Surrogate-model predictions

ML-estimated HSE06 gives a Re_Al-O_i pair in alpha-Al2O3 a binding energy (positive if they attract) (Re_Al(+1) + O_i(0) → Re_Al–O_i(+1)) of 0.97 eV.